Surrogate-model predictions for materials that may not exist (not calculations).

When CuHfTiO5 [P212121] is calculated with ML-hybrid DFT (HSE06), the electronic permittivity is 4.62.
When Cu$_{2}$ZnGeTe$_{4}$(001) with a copper dialuminide (101) overlayer is calculated with ML-r²SCAN+rVV10 (remark: this method failed a lab check), the work of separation is 1.30 J/m².
When Sr$_{2}$Mg$_{2}$MnCu$_{6}$N [I4/mmm] is calculated with ML-DFT (r2SCAN), the estimated band gap is 0.00 eV.
When a Be$_{3}$La electrode on silica is calculated with ML-DFT (r2SCAN) (remark: a learned potential made the glass), the unrelaxed work of separation is 2.31 J/m².
We ran ML-DFT (r2SCAN) on a-Ni-Na-H-N (22 at.% Na, 18 at.% H and 10 at.% N, balance Ni, 2.899 g/cc) (remark: a learned potential made the glass) and found that its static dielectric constant is 13.8.
We ran ML-DFT (r2SCAN) on an amorphous SiO$_{2}$/HfO$_{2}$ gate stack with 75% B–25% Ho oxide dipole layer (remark: a learned potential made the glass; this method failed a lab check; the HfO2 is largely crystalline) and found that its threshold shift is -0.215 V.
When dysprosium(0001) with a lanthanum oxybromide (001) overlayer is calculated with ML-r²SCAN+rVV10 (remark: this method failed a lab check), the work of separation is 0.87 J/m².
When a KAgV$_{2}$Te$_{2}$O$_{12}$(10$\bar{1}$2) slab [P$\bar{3}$] is calculated with ML-r²SCAN+U+rVV10, the surface energy is 0.67 J/m2.
When silicon carbide (100) (F$\bar{4}$3m) with a lead fluoride (110) overlayer is calculated with ML-r²SCAN+rVV10 (remark: this method failed a lab check), the work of separation is 2.45 J/m².
When N in Ta at 900 K is calculated with ML-DFT (r2SCAN), the free energy of segregation to grain boundaries is -1.21 eV.
We ran ML-r²SCAN+U+rVV10 on triclinic PuCsBr₂Cl₆ [P-1] and found that its mean electron effective mass is 15.2 m_e.
When Ag$_{8}$Zn$_{3}$Sc$_{4}$ZrF$_{28}$ [P1] is calculated with ML-DFT (r2SCAN), the formation energy is -2.79 eV/atom.
We ran ML-DFT (r2SCAN) on TiCa$_{3}$B [Pm$\bar{3}$m] (remark: without LO-TO splitting) and found that its highest zone-center phonon frequency is 462 cm-1.
We ran ML-r²SCAN+rVV10 on a-H-B-Ni-C (27 at.% B, 22 at.% Ni and 7 at.% C, balance H, 1.651 g/cc) (remark: a learned potential made the glass) and found that its Young's modulus is 76 GPa.
When a Ba$_{6}$Lu$_{6}$Mg$_{3}$W$_{4}$O$_{30}$(1 1 1) slab [Fm$\bar{3}$m] is calculated with an ML model of the study of adsorption in HSE06+D4 (starting from r²SCAN's structures), the adsorption energy of CO by HSE06+D4 is -0.88 eV.
We ran ML-r²SCAN+rVV10 with HSE06 band edges on 1L-SnS$_{2}$ contacted by magnesium(0001) (remark: this method failed a lab check) and found that its electron barrier is 0.50 eV.
We ran ML-r²SCAN+rVV10 on a neutral oxygen vacancy defect in Mg$_{3}$Ga$_{2}$O$_{6}$ [I4/mmm] (O-rich) and found that its formation energy is 4.75 eV.
When the indium arsenide/Ga$_{0.8125}$Al$_{0.1875}$Sb interface (substrate: GaAs(001)) is calculated with ML-HSE06 with spin–orbit coupling (remark: this method failed a lab check), the electron barrier from the first layer into the second is 0.74 eV.
When amorphous Sc60Ga40 oxide is calculated with ML-DFT (r2SCAN) (remark: a learned potential made the glass), the estimated gap with tail states is 3.76 eV.
We ran ML-hybrid DFT (HSE06) on LuAlGaTe$_{3}$Pd$_{2}$ [R$\bar{3}$m] and found that its estimated band gap is 0.00 eV.
When V-terminated SrVO$_{3}$(001) with a silver(001) overlayer is calculated with ML-r²SCAN+rVV10 (remark: this method failed a lab check), the work of separation is 0.97 J/m².
We ran ML-DFT (r2SCAN) on a-Ga-Si-O (cation ratio Ga:Si = 82:18) (remark: a learned potential made the glass) and found that its static dielectric constant is 9.6.
We ran an ML model of a learned potential on a-Se-As-Ge (41 at.% As and 17 at.% Ge, balance Se) and found that its density is 4.31 g/cm³.
We ran ML-hybrid DFT (HSE06) on the (100) surface of Ra2Sr2Bi2O [I4/mmm] (from the bulk band edges) and found that its ionization energy is 3.24 eV.
We ran ML-DFT (r2SCAN) on ZrCo3Ga2 [P4/mmm] and found that its formation energy is -0.26 eV/atom.
We ran ML-r²SCAN with HSE06 band edges on ScCo on boron arsenide (110) (remark: this method failed a lab check) and found that its electron barrier is 1.30 eV.
We ran ML-HSE06 with spin–orbit coupling on GaAs0.625Sb0.375/Al0.4375Ga0.5625As0.3125P0.6875 on In0.0625Ga0.9375As(001) (remark: this method failed a lab check) and found that its hole barrier from the first layer into the second is 0.95 eV.
When Th$_{2}$N$_{2}$Te [P$\bar{3}$m1] is calculated with ML-DFT (r2SCAN), the shear modulus is 57 GPa.
When Fddd TiGe2(010) on R-3m NaInSe2(01-12) is calculated with ML-r²SCAN+rVV10 (remark: this method failed a lab check), the work of separation is 0.87 J/m².
When amorphous aluminum silicon magnesium titanium oxide (Al$_{0.34}$Si$_{0.3}$Mg$_{0.26}$Ti$_{0.1}$O$_{1.57}$) is calculated with ML-DFT (r2SCAN) (remark: a learned potential made the glass), the formation energy is -3.02 eV/atom.
We ran ML-r²SCAN+rVV10 on La2SnI8 [C2/m] and found that its mean electron effective mass is 1.48 m_e.
When the (0 1 0) surface of VO(OH) (vanadium oxyhydroxide) [Cmc2$_{1}$] is calculated with ML-r²SCAN+rVV10, the ionization energy is 3.59 eV.